Rough figures, taken from calculations and perturbed at random.

Result for migration of the hafnium interstitial in monoclinic zirconium(IV) oxide (4+ charge state), approximate r²SCAN level, upper bound on the migration barrier (in all three dimensions): about 2.08 eV.
System: vanadium migration by the interstitial mechanism in AlN (P63mc, wurtzite, charge +2, unpaired electrons: 3) (remark: r2SCAN's barrier changed by +0.47 eV from the smaller supercell to the larger, so it may not be converged in the cell's size); functional: approximate r²SCAN; upper bound on the migration barrier (in all three dimensions): 2.9 eV.
For migration of the tungsten interstitial in zircon-type ZrSiO$_{4}$ (2+ charge state, unpaired electrons: 2) (remark: If the spin changes on the way, to 0 unpaired electrons, the barrier in r2SCAN could be as low as 0.99 eV; If the spin changes on the way, to 0 unpaired electrons, the barrier in HSE06 could be as low as 1.05 eV), approximate r²SCAN gives the upper bound on the migration barrier (in all three dimensions) as 3.6 eV.
Note on C migration by the vacancy mechanism in LiTaO3 (R3c, rhombohedral, on O's site, paired with a vacancy of O, charge 0) (remark: The lowest form's or the saddle's largest moves, in the smaller cell and then in HSE06, add up to over 0.8 Å, so HSE06's value is less sure): upper bound on the migration barrier (in all three dimensions) with approximate r²SCAN is about 2.5 eV.
Our approximate r²SCAN estimate of the upper bound on the migration barrier (within the (0 1 0) plane) for Ta migration by the interstitial mechanism in HfZrO4 (Pc, ordered ferroelectric, charge +2, unpaired electrons: 1) is 2.3 eV.
Density functional theory with approximate r²SCAN puts the upper bound on the migration barrier (within the (0 0 1) plane) for Na migration by the interstitial mechanism in InGaZnO4 (P2/m, ordered crystalline, charge +1) at about 1.29 eV.
With the approximate r²SCAN functional, the upper bound on the migration barrier (in all three dimensions) for migration of the cobalt interstitial in ordered ferroelectric Hf$_{0.5}$Zr$_{0.5}$O$_{2}$ (3+ charge state) (remark: At the highest saddle the closed shell isn't the lowest electronic state; If the spin changes on the way, to 2 unpaired electrons, the barrier in r2SCAN in the smaller cell could be as low as 3.18 eV; If the spin changes on the way, to 4 unpaired electrons, the barrier in r2SCAN could be as low as 2.86 eV; If the spin changes on the way, to 4 unpaired electrons, the barrier in HSE06 could be as low as 2.88 eV) works out to about 4.7 eV.
Density functional theory with approximate r²SCAN puts the upper bound on the migration barrier (in all three dimensions) for vacancy-assisted diffusion of substitutional tungsten on tantalum sites in WC-type tantalum(III) nitride at about 4.84 eV.
Approximate r²SCAN upper bound on the migration barrier (within the (1 0 0) plane) for F migration by the vacancy mechanism in Al2O3 (C2/m, θ-phase, on O's site, paired with a vacancy of O, charge +3) (remark: The guest and the vacancy have formal charges of one sign, so they may repel, and be kept together only by the definition): about 2.15 eV.
Here the upper bound on the migration barrier (in all three dimensions) for O migration by the interstitial mechanism in MoS2 (P63/mmc, bulk 2H, charge 0) is given by approximate r²SCAN as 3.24 eV.
With the approximate r²SCAN functional, the upper bound on the migration barrier (in all three dimensions) for migration of the zinc interstitial in α-quartz germanium(IV) oxide (2+ charge state) works out to about 1.3 eV.
Applied to migration of the tungsten interstitial in GaN (gallium mononitride) (2+ charge state, unpaired electrons: 2), approximate r²SCAN gives the upper bound on the migration barrier (in all three dimensions) as about 1.62 eV.
The upper bound on the migration barrier (within the (1 0 0) plane) obtained with approximate r²SCAN for migration of the argon interstitial in θ-aluminum(III) oxide (neutral charge state) is 2.6 eV.
Evaluating the upper bound on the migration barrier (in all three dimensions) for Sn migration by the interstitial mechanism in SiC (P63mc, 4H, charge +2) with approximate r²SCAN gives about 3.47 eV.
